Estimates, from a fitted model

# ML-estimated stiffness coefficient C12 [GPa]
ClEuO₁₀Sc₆ 111
ErGa3B4O12 162
Al₂Cs₉F₁₅ 16.7
Cu₀.₄₉Co₂.₅₁O₄ 163
Ge₅Mn₂Sn₆ 34.3
CuFe₂ 107
KNaO₅PrTa 60
Sb₀.₉₇O₀.₀₃ 28.3
MgSn 31.7
HfSb3 46.8
SrCa4ZnSiGe2 20.2
AlAsS₄ 1.39
CsTlBr2 8.4
V₁.₅Fe₀.₅O₃ 139
In₀.₉₆Hg₀.₀₄ 33.5
CCo₂GdSe₂ 64
Mo₃Sb₅.₆₆Te₁.₃₄ 73
Al₀.₈Co₆.₁₇Ni₀.₁₅W₀.₈₈ 172
Ge₀.₈Co₅.₅₂Rh₀.₈Ti₀.₈₈ 148
Fe₀.₂₃Ni₀.₇₇ 151
As₄Fe₃ 46.6
FeO₃P 76
YMn2Co4Ge6 76
C₂Fe 172
CrGaN 78
F2 3.57
Cu0.97Au0.03 123
NNa4Cl 17.9
In₆Ni₃O₁₄Te 120
Co₄Si₃ 140
CaCrGa 26.1
Ag₀.₉₂F₀.₀₈Br 32.6